compound	space group	method	remark	result
orthorhombic titanium molybdenum germanide Ti3Mo2Ge3 (100)	Amm2	ML-r2SCAN meta-GGA	-	r2SCAN-calculated hydrogen adsorption energy ΔE_H -1.21 eV
amorphous Al23Si8.7La7.9O53.1N7.2	-	ML-r²SCAN with HSE06's shift	a learned potential made the glass; this method failed a lab check	estimated optical band gap Eg from the Tauc plot 5.45 eV
Pd2CuCa2Ga	Pmc21	ML-r2SCAN meta-GGA	-	estimated band gap 0.00 eV
monoclinic ZrAsO4 (40-1)	Cm	ML-r2SCAN meta-GGA	-	surface formation energy 0.74 J m⁻²